Machine-learning estimates, not calculations

Sc_Si–Ni_Si in 4H-SiC (No. 186) was studied in ML-hybrid DFT (HSE06), where its E_b for n-type limit, E_F = E_c (> 0 is attractive) equals -0.82 eV.
Fe_i–In_Al in 2H-AlN was studied in ML-hybrid DFT (HSE06), where its E_b for In_Al (q = 0) + Fe_i (q = +2) -> (In_Al-Fe_i) (q = +2) (> 0 is attractive) equals 0.09 eV.